Compound	Space group	Method	Surface energy γ [J/m^2]
(11-20) CsSmGeSe₄ surface	P6₃/m	ML-r²SCAN+rVV10	0.37
(100) Tl₈YBi₇O₁₆ surface	P2	ML-r²SCAN+D4	0.23